Estimates, from a fitted model

For each compound: ML-estimated bandgap [eV]; ML-estimated bulk modulus [GPa]; ML-estimated modulus of elasticity [gigapascals]
Cd<sub>2.6</sub>P<sub>2</sub>Zn<sub>0.4</sub> | 0.79, 65, 68
Be<sub>3</sub>Ga<sub>2</sub>Si<sub>6</sub>S<sub>18</sub> | 3.90, 47.9, 63
CdCu2GeS2.3Se1.7 | 1.72, 71, 69
lanthanum bismuth sulfide (La<sub>0.78</sub>Bi<sub>1.22</sub>S<sub>3</sub>) (C2/m, monoclinic) | 1.10, 52, 64
NiGeO<sub>3</sub> | 3.77, 203, 250
Tl5Ni0.1Ga0.9O4 | 1.71, 30.1, 35
BaZrS<sub>2.51</sub>Se<sub>0.49</sub> | 1.67, 67, 80
Li3Sc2Ni2Bi3 | 0.19, 62, 90